Formula, Symmetry, Case, Theory, Remark, Result
amorphous Se91Nb9 oxynitride with 55% N, -, -, ML-r2SCAN with HSE06's shift, a learned potential made the glass; this method failed a lab check, predicted Tauc gap energy ET 2.76 eV
(20-1)-oriented monoclinic Cs2GeS4 surface, C2/m, -, ML-r2SCAN+rVV10, -, IP 4.50 eV
Sb17Ga5Se78 glass, -, -, ML-r2SCAN+rVV10, a learned potential made the glass, Young's modulus 17.1 GPa
tetragonal CdP2, P4_32_12, C-for-P substitution (C_P), ML-HSE06, further charges may be stable, transition level ε(-/0) measured from the VBM 0.58 eV
tetragonal La16Si4Pd2Ru5, I4/mmm, -, ML-r²SCAN, -, plasma frequency 1.80 eV
rhombohedral Nd2UTi2RhO10, R3m, -, ML-r2SCAN+U, without LO-TO splitting, highest phonon wavenumber at q = 0 (without LO–TO splitting) 740 1/cm
75SiO2-20.8TiO2-4.2La2O3 glass (mol%), -, -, ML-r²SCAN, a learned potential made the glass, predicted Eg (with band tails) 3.45 eV
Sr4AlIrO8, P21/c, (100) surface, ML-r²SCAN, -, surface energy σ 0.93 J/m²
(131)-oriented orthorhombic NiCu2Al3 surface, Cmmm, -, ML-r²SCAN, -, E_vac − EF 4.68 eV
orthorhombic La2Pt4ZnAl3, Pmm2, -, ML-r²SCAN, -, predicted E_gap 0.00 eV
hexagonal Au3Cr7O12, P6_3/mcm, -, ML-r²SCAN, -, electron band mass 1.92 m_e
(130)-oriented orthorhombic LiPtZn3 surface, Cmcm, -, ML-r²SCAN, -, E_vac − EF 4.01 eV